ML estimates for possibly hypothetical materials (not first-principles results):

With ML-r²SCAN+rVV10 with HSE06 band edges, we obtain for monolayer PtTe2 on a Mg(10-10) electrode (remark: this method failed a lab check) an electron barrier of 0.81 eV.
With ML-r²SCAN+rVV10 with HSE06 band edges, we obtain for monolayer SnS2 on an Al(100) electrode (remark: this method failed a lab check) an electron barrier of 0.71 eV.
Calculations on monolayer SnS2 on a TiN(100) electrode with ML-r²SCAN+rVV10 with HSE06 band edges (remark: this method failed a lab check) yield an electron barrier of 0.13 eV.
Calculations on monolayer GaTe on a RuO2(110) electrode with ML-r²SCAN+rVV10 with HSE06 band edges (remark: this method failed a lab check) yield an electron barrier of 1.40 eV.
Calculations on monolayer SnSe on a Mo(110) electrode with ML-r²SCAN+rVV10 with HSE06 band edges (remark: this method failed a lab check) yield an electron barrier of 0.70 eV.
With ML-r²SCAN+rVV10 with HSE06 band edges, we obtain for monolayer BiOI on Tl(10-10) (remark: this method failed a lab check) an electron barrier of -0.54 eV.
Calculations on monolayer Bi2Se3 on a Ga(010) electrode with ML-r²SCAN+rVV10 with HSE06 band edges (remark: this method failed a lab check) yield an electron barrier of -0.79 eV.
With ML-r²SCAN+rVV10 with HSE06 band edges, we obtain for monolayer α-In2Se3 (octahedral In down) on a Re(0001) electrode (remark: this method failed a lab check) an electron barrier of -0.20 eV.